Estimates, from a fitted model

For each compound: ML-estimated energy gap [eV]; ML-estimated Debye temperature [K]; ML-estimated enthalpy of formation from the elements [eV/at.]; ML-estimated volume modulus [GPa]
Sc0.8Er0.2NiSb, 0.20 382 -0.96 110
Zn₁.₀₆Si₀.₁Cu₂.₀₇Ge₀.₈₆Te₀.₁₆Se₃.₈₄, 1.42 266 -0.45 67
DyAu2.1Fe0.9Cl12, 2.09 141 -1.05 15
Cs₀.₆K₀.₄Sc₂Se₆, 1.39 205 -1.35 32
Co₃NaO₆Sn₂, 1.63 351 -1.48 90
Ba₂Eu₂MnOS₆ [P4̄2₁m], 1.54 235 -2.13 56
KTe₁₅, 0.46 139 -0.07 21
Na0.8Hg1.6Se0.5S1.5, 1.55 155 -0.54 36
Nd₄O₈Ti, 3.54 412 -3.68 140
Ca₆N₇PZn₂, 2.11 473 -0.96 90
AuCsSe₄, 1.56 127 -0.43 16
Nb₂H₁₈C₆BrN, 3.31 282 -0.25 12
Cd₀.₉₅Hg₀.₀₅S, 2.23 211 -0.75 60
MgGa0.5Al1.5Te4, 2.05 201 -0.71 33
Al₂Fe₀.₂Ru₀.₈, 0.27 524 -0.57 170
GaSb₀.₂As₀.₈, 0.96 321 -0.36 70